Predictions of a model fitted to DFT.

[ML-r²SCAN] strontium silver oxide (SrAg7O12) [P212121], v_O^{×}, O-rich: ΔEf = 0.19 eV
[ML-HSE06] (BrH4)2CO3·H2O [Pnma]: estimated band gap = 5.93 eV
[ML-r²SCAN] ErNiGeSi2 [Cmmm]: plasma energy = 4.44 eV
[ML-r²SCAN] Co5Si3As2Ir10(110) surface [P-4m2]: electron work function = 4.90 eV